Estimates for ideal, clean interfaces

We ran ML-predicted r2SCAN+rVV10 on Fm-3m HfN(100) on C2/m TaTe2(20-1) and found that its work of separation is 1.51 J/m².